cubic calcium indate (#227) was studied in ML-DFT (r2SCAN), where its r2SCAN electronic dielectric constant equals 3.67.

orthorhombic KO6Ti2Y (#31) was studied in ML-HSE06, on the structure from r2SCAN, where its HSE06 electronic dielectric constant equals 4.86.

Ba2Al2SiO7 (P21) was studied in ML-DFT (r2SCAN), where its electronic dielectric constant equals 2.92.

Within ML-hybrid DFT (HSE06), cubic Cr4MgMnS8 (#216) is found to have an electronic dielectric constant of 6.98.